## double-layer SnTeS3
ML-r²SCAN+rVV10 results
remark: this method failed a lab check
work of adhesion (Wad): 0.290 J/m²

## bilayer ZrNI (group 59)
ML-r²SCAN+rVV10 results
remark: this method failed a lab check
work of adhesion (Wad): 0.261 J/m²

## double-layer Na2Pt(OH)6
ML-r²SCAN+rVV10 results
remark: this method failed a lab check
work of adhesion (Wad): 0.620 J/m²

## double-layer YGaI
ML-r²SCAN+rVV10 results
remark: this method failed a lab check
work of adhesion (Wad): 0.236 J/m²

## double-layer MgPTe3
ML-r²SCAN+rVV10 results
remark: this method failed a lab check
work of adhesion (Wad): 0.247 J/m²

## bilayer V2S
ML-r²SCAN+rVV10 results
remark: this method failed a lab check
work of adhesion (Wad): 0.518 J/m²

## double-layer WCu2Te4
ML-r²SCAN+rVV10 results
remark: this method failed a lab check
work of adhesion (Wad): 0.338 J/m²

## double-layer YAgP2Se6
ML-r²SCAN+rVV10 results
remark: this method failed a lab check
work of adhesion (Wad): 0.249 J/m²

## double-layer ZrTe3
ML-r²SCAN+rVV10 results
remark: this method failed a lab check
work of adhesion (Wad): 0.376 J/m²

## double-layer SrB2Se6
ML-r²SCAN+rVV10 results
remark: this method failed a lab check
work of adhesion (Wad): 0.353 J/m²

## double-layer CoI2
ML-r²SCAN+rVV10 results
remark: this method failed a lab check
work of adhesion (Wad): 0.217 J/m²

## double-layer Ta2CS2
ML-r²SCAN+rVV10 results
remark: this method failed a lab check
work of adhesion (Wad): 0.385 J/m²